Task: estimate the ML-DFT-r2SCAN result for monoclinic La₈Ga₂CoBiSb₂ (C2/m, no. 12).
Answer: shear modulus μ 23 GPa

Task: estimate the ML model of a learned potential result for amorphous As59Ti41 oxide.
Answer: density ρ 3.8 g/cm³

Task: estimate the ML-r2SCAN+rVV10 result for monoclinic Be₂Sn₂As₃P (C2, no. 5).
Answer: compression modulus 74 GPa

Q: What does ML-r2SCAN+U give for Mn5VO12 (C2/m)?
A: The predicted electronic band gap is 1.2 eV.

Task: estimate the ML-r2SCAN+rVV10 result for amorphous (In₂O₃)₀.₅₃₃(P₂O₅)₀.₃₃₆(PbO)₀.₁₃₁ (remark: a learned potential made the glass).
Answer: formation energy -2.1 eV per atom

Q: What does ML-DFT-r2SCAN give for the (100) surface of Ra3SiO5 (I4/mcm) (from the bulk band edges)?
A: The E_vac − E_VBM is 2.5 eV.

Task: estimate the ML-r2SCAN with HSE06 band edges result for Sr replacing Ag (Sr_Ag) in monoclinic Ag₂TiSe₃ (C2/m, no. 12) (remark: further charges may be stable).
Answer: (1-/0) defect level above the top of the valence band 1.0 eV

Task: estimate the ML-DFT-r2SCAN result for monoclinic SrCaPb₈F₂₀ (P2₁/c, no. 14).
Answer: predicted electronic band gap 4.9 eV

Q: What does ML-r2SCAN+rVV10 give for the NiSi₂(110)/1L InSe contact?
A: The work per unit area to rigidly separate the interface is 0.3 J/m2.

Q: What does ML-DFT-r2SCAN give for tetragonal AlSn₄ (I4/m, no. 87)?
A: The predicted electronic band gap is 0.0 eV.

Task: estimate the ML-r2SCAN+rVV10 result for Cr(110) on ReB2(10−10) (rhenium diboride structure) (remark: this method failed a lab check).
Answer: work of interfacial separation per unit area 5.1 J/m2

Task: estimate the ML-r2SCAN+rVV10 result for a (110) slab of orthorhombic V₆AlAs (Imma, no. 74).
Answer: E_surf 2.5 J/m2